A fitted model's guesses for possibly hypothetical materials (not simulated directly)

formula & space group & theory & worst-axis ρ$_{0λ}$ [×10⁻¹⁶ Ω m²] \\
\hline
Ni$_{4}$Ge$_{3}$Si & P2$_{1}$/m, no. 11 & ML-r2SCAN & 17.3 \\
MgAg$_{2}$Ge$_{6}$Ir$_{4}$Pt$_{16}$ & P-62m, no. 189 & ML-r2SCAN & 36.8 \\
intermetallic MgHf$_{3}$Ir$_{2}$ & Pmc2$_{1}$, no. 26 & ML-r2SCAN & 30.8 \\
Cu$_{3}$GeSe$_{4}$ & Pmn2$_{1}$, no. 31 & ML-r2SCAN & 32.5 \\
intermetallic Ti$_{4}$Nb$_{4}$Mo$_{3}$ & C2/m, no. 12 & ML-r2SCAN & 15.7 \\
intermetallic La$_{2}$MnBa$_{3}$Zn$_{4}$ & P-4m2, no. 115 & ML-r2SCAN & 62 \\
intermetallic Ca$_{6}$InFe & P4/mmm, no. 123 & ML-r2SCAN & 39.9 \\
vanadium molybdenum silicide VMoSi & P-62m, no. 189 & ML-r2SCAN & 42.5 \\
intermetallic Ni$_{5}$Co$_{2}$Pt$_{2}$ & C2/m, no. 12 & ML-r2SCAN & 10.4 \\
Hf2NbRh5 & Pbam & ML-r2SCAN & 28.6 \\
intermetallic ErTaIr$_{6}$ & P4/mmm, no. 123 & ML-r2SCAN & 10.2 \\
intermetallic Co$_{12}$IrPt$_{11}$ & P4/mmm, no. 123 & ML-r2SCAN & 13.5 \\
intermetallic NbCdPtAl & Cmc2$_{1}$, no. 36 & ML-r2SCAN & 40.4 \\
tetragonal AgCu$_{2}$GeSe$_{4}$ & I$\bar{4}$2m & ML-r2SCAN & 25.7 \\
Nb39In10Pd6W & Cm & ML-r2SCAN & 27.6 \\
intermetallic Mg$_{8}$TlSn$_{2}$ & P4/mmm, no. 123 & ML-r2SCAN & 21.4 \\
intermetallic TlGaSn$_{2}$Pt & Pmmm, no. 47 & ML-r2SCAN & 21.1 \\
Tb10Al5Co6Pd4 & Cm & ML-r2SCAN & 53 \\
aluminum rhenium germanide AlRe$_{6}$Ge$_{6}$ & P6/mmm, no. 191 & ML-r2SCAN & 29.2 \\
La4As2SeS & Imma & ML-r2SCAN+rVV10 & 22.6 \\
intermetallic Cu$_{2}$Ta$_{4}$In$_{3}$ & C2/m, no. 12 & ML-r2SCAN & 39.8 \\
Pd$_{6}$Cu$_{3}$V$_{3}$Ti$_{4}$Hf$_{2}$ & Cmmm, no. 65 & ML-r2SCAN & 38.4 \\
intermetallic Ta$_{2}$VMo$_{5}$ & I4/mmm, no. 139 & ML-r2SCAN & 8.3 \\
Sc2AuGa3 & Pmm2 & ML-r2SCAN & 22.1 \\